Approximate values from a learned model for possibly hypothetical materials (not simulated directly):

According to ML-RPBE, monoclinic BaCa7Mg2Zn4Pt(010) surface [Cm, no. 8] has a H adsorption energy (RPBE) of -0.51 eV.

According to ML-r2SCAN+U, triclinic ZnNi2O4 [P-1, no. 2] has a me* of 1.36 m_0.

According to ML-r2SCAN+rVV10, amorphous (SnO2)0.66(SiO2)0.25(WO3)0.09 (remark: a learned potential made the glass) has a density of 5.43 g/cm^3.

At the ML-r2SCAN with HSE06's shift level, amorphous Zr87Lu13 oxide (remark: a learned potential made the glass; this method failed a lab check) shows an estimated Tauc band gap of 5.10 eV.

According to ML-r2SCAN+rVV10, Pt(111) on SrVO3(110) (cubic perovskite structure) (remark: this method failed a lab check) has a work of interfacial separation per unit area of 1.21 J/m2.

According to ML-r2SCAN+rVV10 with HSE06 band edges, R-3c GaF3(01-12) on an I-4 Cu2ZnSnS4(100) substrate has a valence band discontinuity ΔEv (positive if higher in GaF3) of -5.57 eV.

According to ML-r2SCAN with HSE06's shift, amorphous Hf72Si21Sr7 oxide (remark: a learned potential made the glass; this method failed a lab check) has an estimated Tauc band gap of 5.70 eV.

At the ML-r2SCAN level, monoclinic CaLaTi2ZnSn [Pm, no. 6] shows a ΔEf of -0.31 eV per atom.